Estimates, from a fitted model

Columns: ML-estimated formation enthalpy [eV/atom]; ML-estimated thermal conductivity κ [W/(m K)]; ML-estimated shear modulus μ [GPa]; ML-estimated Debye temperature [K]; ML-estimated volume per atom [Å³]
CoMg5 -0.01 24.2 28.1 388 19.9
CdSbO2Cl -1.40 1.29 20.9 225 18.0
Ag7BiTe6 -0.14 0.237 11.8 137 26
PbTi0.88Sn0.12O3 -2.43 1.89 45.6 311 12.9
N4H3 0.18 2.84 5.4 278 9.7
La4B5Cl3O12 -3.20 3.77 38.8 400 14.1
TaPt8 -0.34 31.5 87 255 15.2
CaP2F12 -3.09 1.47 9.6 259 14.0